Compound	Space group	Theory	Remark	Result
Y3Hf2Co15P10	Pmma	ML-r²SCAN	-	bulk modulus K 196 GPa
Zr3Pt deposited on Al2O3	-	ML-r²SCAN	a learned potential made the glass	W_sep (unrelaxed) 3.37 J/m2
cubic BAs(100) covered by fcc Cu(100)	-	ML-r²SCAN+rVV10	this method failed a lab check	work of separation W_sep 2.33 J/m2
O6PrSbSr2 (010)	P21/c	ML-r²SCAN	-	E_surf 1.17 J/m2